formula	symmetry	theory	root mean square (RMS) electron velocity on the Fermi surface [×10⁵ m/s]
Ta6WAu	Pnna	ML-DFT (r2SCAN)	3.57
intermetallic Ca4RhGa12	Im-3m	ML-DFT (r2SCAN)	6.32
intermetallic AcYNi2	Amm2	ML-DFT (r2SCAN)	4.29
intermetallic GdPd2Bi2	Pmmn	ML-DFT (r2SCAN)	5.30
Mn2PtZnN (manganese platinum zinc nitride)	P4/mmm	ML-DFT (r2SCAN)	4.15
Sc2TiN (scandium titanium nitride)	Immm	ML-DFT (r2SCAN)	2.86
YNi2In2	P4/m	ML-DFT (r2SCAN)	4.29
intermetallic TaV5Mo4	P4/mmm	ML-DFT (r2SCAN)	5.09